These calculated values have been blurred a little, so none is exact

approximate HSE06 run on β-Ga2O3, complex of an interstitial hydrogen atom and nitrogen replacing oxygen (H_i–N_O) finished: binding energy (positive if they attract) (N_O(+2) + H_i(+1) → N_O–H_i(+3)) = -0.65 eV
approximate HSE06 run on HfZrO4 in Pc, complex of silicon replacing hafnium and nitrogen replacing oxygen (Si_Hf–N_O), ordered mixed crystal (remark: N_O–Si_Hf(+5) has rearranged away from the named sites; N_O–Si_Hf(+5) may not be converged; the host may rearrange around N_O(+5); N_O(+5) may not be converged) finished: binding energy (positive if they attract) (N_O(+5) + Si_Hf(0) → N_O–Si_Hf(+5)) = 3.16 eV
approximate HSE06 run on cubic Sc2O3, complex of a scandium monovacancy and aluminum replacing scandium (V_Sc–Al_Sc) (remark: the host may rearrange around Al_Sc–v_Sc(+2); the host may rearrange around Al_Sc–v_Sc(+1)) finished: transition level above valence band (+2/+1) = 0.73 eV
approximate HSE06 run on beta-Si3N4 in P63/m, Mg on Si's site next to P on Si's site finished: binding energy (positive if they attract) (Mg_Si(-1) + P_Si(+1) → Mg_Si–P_Si(0)) = 1.23 eV
approximate HSE06 run on α-Al2O3 in R-3c, Mg on Al's site next to a vacancy of O finished: transition level above valence band (+1/0) = 4.21 eV
approximate HSE06 run on zinc blende AlAs in F-43m, lanthanum hopping between interstitial positions, +3 charge state (remark: In r2SCAN a form with the displaced host atom further from the guest, or the host further rearranged, lies up to 0.2 eV below the lowest compact form) finished: migration barrier (in all three dimensions) = 0.2 eV
approximate HSE06 run on CuAu-I ordered InGaAs2, complex of an interstitial hydrogen atom and tellurium replacing arsenic (H_i–Te_As), ordered mixed crystal (remark: the host may rearrange around Te_As–H_i(0)) finished: transition level above valence band (+2/0) = 0.39 eV
approximate r2SCAN run on fluorite-type CaF2 in Fm-3m, nickel hopping between interstitial positions, +2 charge state, unpaired electrons: 2 finished: migration barrier (in all three dimensions) = 2.4 eV
approximate HSE06 run on wurtzite GaN, complex of silicon replacing gallium and manganese replacing gallium (Si_Ga–Mn_Ga) finished: binding energy (positive if they attract) (Mn_Ga(-1) + Si_Ga(+1) → Mn_Ga–Si_Ga(0)) = 0.67 eV
approximate HSE06 run on monoclinic HfO2 in P21/c, oxygen self-interstitial (O_i) finished: transition level above valence band (0/-2) = 2.37 eV
approximate HSE06 run on 2H-MoS2 in P63/mmc, F on S's site next to Ti on Mo's site finished: binding energy (positive if they attract) (F_S(0) + Ti_Mo(-1) → F_S–Ti_Mo(-1)) = 1.02 eV
approximate r2SCAN run on α-quartz GeO2 in P3121, gallium hopping between interstitial positions, +1 charge state (remark: The lowest form's or the saddle's largest moves, in the smaller cell and then in HSE06, add up to over 0.8 Å, so HSE06's value is less sure) finished: migration barrier (along [0 0 1]) = 1.01 eV
approximate HSE06 run on BN in F-43m, complex of a nitrogen monovacancy and carbon replacing boron (V_N–C_B) (remark: C_B–v_N can rearrange into a lower defect; v_N can rearrange into a lower defect) finished: binding energy (positive if they attract) (C_B(+1) + v_N(+1) → C_B–v_N(+2)) = 0.26 eV
approximate HSE06 run on Si-I, complex of a tellurium substitutional and an antimony substitutional (Te_Si–Sb_Si) finished: binding energy (positive if they attract) (Sb_Si(+1) + Te_Si(+2) → Sb_Si–Te_Si(+3)) = -0.94 eV
approximate HSE06 run on zinc blende ZnTe, complex of an interstitial hydrogen atom and nitrogen replacing tellurium (H_i–N_Te) (remark: the host may rearrange around N_Te–H_i(-2)) finished: transition level above valence band (0/-2) = 2.09 eV
approximate HSE06 run on 2H-AlN, complex of a nitrogen monovacancy and zinc replacing aluminum (V_N–Zn_Al) finished: transition level above valence band (-1/-2) = 5.86 eV